Crystal & Symmetry & Functional & Remark & Result \\
\hline
Sc3Pd & R-3m & ML-r²SCAN & - & bulk modulus K 74 GPa \\
Al$_{0.8125}$Ga$_{0.1875}$P$_{0.75}$Sb$_{0.25}$/Al$_{0.4375}$Ga$_{0.5625}$As, (001) orientation, at the in-plane lattice constant of GaAs & - & ML-HSE06 with spin–orbit coupling & this method failed a lab check & CBO (Al$_{0.4375}$Ga$_{0.5625}$As relative to Al$_{0.8125}$Ga$_{0.1875}$P$_{0.75}$Sb$_{0.25}$) 0.41 eV \\
CrFe2GaP & P4/mmm & ML-r²SCAN & - & Drude plasma frequency 2.92 eV \\
ML PtTe$_{2}$ supported on NiSi$_{2}$(110) & - & ML-r2SCAN+rVV10 & - & unrelaxed W$_{sep}$ 0.65 J m⁻² \\